compound, symmetry, method, directionally averaged tensile surface stress [N/m]
(101̄) CePuRb₂Se₄ surface, #10, ML-r2SCAN+rVV10, 0.31